Crystal; Method; Specific interfacial energy [J m-2]
InP3 on AlN(0001); ML-r2SCAN; 1.98
ErS deposited on GaN(10-10); ML-r2SCAN; 0.32
LaZn deposited on CdZnTe2(001); ML-r2SCAN; -1.41
MgIr2 deposited on InGaP2(001); ML-r2SCAN; 0.29
ZrCo2 on CdZnTe2(001); ML-r2SCAN; 0.72
Re3B deposited on GaAs(001); ML-r2SCAN; 1.96
Ta2B deposited on N-terminated diamond(111); ML-r2SCAN; 4.84
HfCo2 deposited on InGaAs2(001); ML-r2SCAN; 0.71